Surrogate-model predictions

ML-predicted r²SCAN+rVV10 predicts that Co2FeAl(110) [Fm-3m] on top of MgTe2(110) [Pa-3] (remark: this method failed a lab check: work of separation) has a separation work of 1.99 J m⁻².

ML-predicted r²SCAN+rVV10 gives Co2B(110) [I4/mcm] on top of Mo2N(001) [I41/amd] a separation work of 3.92 J m⁻².

ML-predicted r²SCAN+rVV10 gives Ag(111) [Fm-3m] on top of NbSe2(0001) [P63/mmc] a separation work of 1.17 J m⁻².

ML-predicted r²SCAN+rVV10 predicts that YIr2(100) [Fd-3m] on top of LaSb(100) [Fm-3m] has a separation work of 2.09 J m⁻².

ML-predicted r²SCAN+rVV10 gives C2/c LuNbO4(010) on Pna21 MgSiN2(010) a separation work of 2.66 J m⁻².

ML-predicted r²SCAN+rVV10 predicts that Im-3m Mo(100) on P6222 NbSi2(10-10) has a separation work of 4.96 J m⁻².

ML-predicted r²SCAN+rVV10 gives Pnma CaZrO3(100) on R3m MoS2(0001) a separation work of 0.46 J m⁻².

ML-predicted r²SCAN+rVV10 gives LuMg(100) [Pm-3m] on top of Ta2Te3(20-1) [C2/m] a separation work of 1.69 J m⁻².